The following values are all machine-learning estimates of the named functional's results, rather than calculations or measurements. Some random noise has been added.

The short answer is that the surrogate HSE06 vacancy-dopant cluster binding energy (amount by which the neutral cluster lies below all its isolated neutral parts) for a cluster of four Zn substituted next to a vacancy in diamond cubic Si (No. 227) is 6.8 eV.
As for the Si_Hf-Au_i complex in monoclinic HZO (Pc, #7, an ordered alloy), the complex binding energy (positive if bound) for neutral defects with surrogate HSE06 comes out at 2.5 eV.
The predicted binding energy (positive if they attract) (between neutral defects) for Fe on B's site next to interstitial Cl in BN (F-43m), using surrogate HSE06, is about 1.97 eV.
For an interstitial tantalum atom sitting between the CaGe (CrB type) film and the Ge (001) surface (remark: an idealized interface), we find the surrogate r²SCAN solute segregation energy (energy with the dopant at its preferred interface site less that with it in the semiconductor) to be -1.1 eV.
In this work, the relaxed work of separation for NiAl (110) on VB (101) (CrB type) with an amount of phosphorus equivalent to 0.75 ML where the two meet (remark: not checked against measurements) at the surrogate r²SCAN level is 0.8 J/m².
Modelling interstitial hafnium added to the SV complex in elemental silicon (Si) (remark: all defects neutral) with surrogate HSE06, one finds that the interstitial trapping energy is 2.89 eV.
Within surrogate HSE06, the binding energy (positive = bound) for neutral defects for Ni on Ga's site next to interstitial Nb in CuAu-I ordered InGaAs2 (P-4m2, an ordered alloy) comes to 1.8 eV.
In surrogate r²SCAN, the interfacial dopant segregation energy associated with the copper interstitial where Hf meets Si (001) (remark: an idealized interface) is about -1.7 eV.
The surrogate HSE06 prediction for the complex binding energy for neutral pair from neutral constituents (energy released on pairing) of H on O's site next to interstitial S in wurtzite ZnO (P63mc) is 3.4 eV.
